Estimates from a network trained on simulations for possibly hypothetical materials (not first-principles results):

When Fe1 O11 P2 Pb1 Ti2 (P1) is calculated with ML-r2SCAN+U, the hole effective mass m_h* is 34 m₀.
When Fe2 Ga3 O12 Y3 (Ia-3d) is calculated with ML-r2SCAN+U, the hole effective mass m_h* is 8 m₀.
We ran ML-HSE06 + SOC on an InP/In0.5Al0.0625Ga0.4375As heterostructure, coherently strained to (110)-oriented InP (remark: this method failed a lab check) and found that its conduction band discontinuity ΔE_c (positive if higher in In0.5Al0.0625Ga0.4375As) is -0.2 eV.
We ran ML-r²SCAN on a (100)-oriented surface of P1 Se2 Y3 (P2/m) and found that its work function is 2.6 eV.
We ran ML-r²SCAN on Mo3Cd on amorphous SiO2 (remark: a learned potential made the glass) and found that its unrelaxed W_ad is 0.6 J m-2.
We ran ML-r2SCAN+rVV10 on Er2 S3 (P4/nnc) (remark: without LO-TO splitting) and found that its maximum zone-center phonon frequency (no LO-TO splitting) is 358 1/cm.
When N2 O7 Ru1 (C2/m) is calculated with ML-HSE06, the ion-clamped dielectric constant is 3.9.
When In on Sn's site in Ag2Cr2SnS6 (C2/m) is calculated with ML-DD-RSH-CAM (remark: further charges may be stable), the trap level E_t − E_v (+/0) is 0.2 eV.
When double-layer Cu2WS4 is calculated with ML-r2SCAN+rVV10 (remark: this method failed a lab check), the interlayer separation energy is 0.27 J m-2.
We ran ML-DD-RSH-CAM on a vacancy on the S sublattice in Ba1 Ge1 S4 Zn1 (I222) (remark: further charges may be stable) and found that its trap level E_t − E_v (+/0) is 1.6 eV.
We ran ML-HSE06 on substitutional Mg on the Lu site in In3 Lu1 P4 (P-43m) (remark: further charges may be stable) and found that its trap level E_t − E_v (+/0) is 0.0 eV.
We ran ML-HSE06 on As7 Li3 O19 (P6_3/m) and found that its predicted band-gap energy is 4.3 eV.
When a (001)-oriented surface of Gd1 La1 O8 V2 (I-4m2) (from the bulk band edges) is calculated with ML-r²SCAN, the ionization potential (IP) is 7.7 eV.
We ran ML-r²SCAN on TlVO(SO4)2 (P212121) (remark: without LO-TO splitting) and found that its maximum zone-center phonon frequency (no LO-TO splitting) is 1312 1/cm.
When substitutional K on the Ba site in Ba9 Cu2 O14 Zn4 (C2/m) is calculated with ML-r2SCAN with HSE06 band edges (remark: further charges may be stable), the trap level E_t − E_v (0/-) is 0.8 eV.
When Fm-3m SrS(100) on F-43m InP(110) is calculated with ML-r2SCAN+rVV10 (remark: this method failed a lab check), the work of interfacial separation is 0.4 J m-2.
We ran ML-r2SCAN+rVV10 on a MoSe2(0001) (P6_3/mmc)/BaO2(110) (I4/mmm) stack, fit 3 (remark: this method failed a lab check) and found that its work of interfacial separation is 0.4 J m-2.
When Mn1 Pt2 Rh1 (Cmcm) is calculated with ML-r²SCAN, the ΔH_f is -0.4 eV/atom.
When amorphous Mg84C16 at 2.525 g/cm³ is calculated with ML-r2SCAN+rVV10 (remark: a learned potential made the glass), the formation energy per atom is 0.2 eV/atom.
When Ba3Si on amorphous ZrO2 is calculated with ML-r²SCAN (remark: a learned potential made the glass; this method failed a lab check), the eWF is 3.5 eV.
When Mn1 O8 Pd2 Zn2 (C2/m) is calculated with ML-r²SCAN, the incompressibility is 148 GPa.
We ran ML-HSE06 on a learned potential's paths on vacancy-mediated Ag self-diffusion in Ag3 Hf1 O5 Rh1 (P31m) (ion charge: 2, path: the easiest) and found that its migration barrier is 0.3 eV.
We ran ML-r²SCAN on the (0001) surface of Li18U5H12O30 (R-3m) (from the bulk band edges) and found that its ionization potential (IP) is 5.4 eV.
We ran ML-r²SCAN on O24 Pr2 Sc7 Y7 (C2/m) and found that its static ε_r is 25.